These calculated values have been blurred a little, so none is exact.

The value we adopt for the approximate hybrid DFT (HSE06) binding energy of the complex (isolated defects minus complex) for neutral pair from neutral constituents of the P-Sb pair (PSi–SbSi) in Si-I is about 0.05 eV.
Q: What is the approximate PBE0 charge-state transition level (2−/4−) referenced to the VBM for the C-Mg pair (CSi–MgSi) in beta-Si3N4 (remark: some electrons of C_Si–Mg_Si(-4) may be the host's own; C_Si–Mg_Si(-4) may not be converged)? A: 5.3 eV.
If approximate hybrid DFT (HSE06) is used for P on N's site next to Sc on Ga's site in wurtzite GaN (P63mc) (remark: P_N–Sc_Ga(+6) can rearrange into a lower defect; P_N–Sc_Ga(+6) may not be converged), the resulting binding energy of the complex (isolated defects minus complex) for Fermi energy at the valence band edge is about 0.35 eV.
The short answer is that the approximate hybrid DFT (HSE06) energy barrier for migration along [0 0 1] for interstitial Cu diffusion in zircon-type ZrSiO4 (I4_1/amd, No. 141, q = +2, unpaired electrons: 1) is about 0.68 eV.
We consider crystalline Cu on amorphous ZrO2 (remark: a learned potential made the glass), for which the approximate DFT (r2SCAN) unrelaxed W_ad is about 1.1 J/m2.
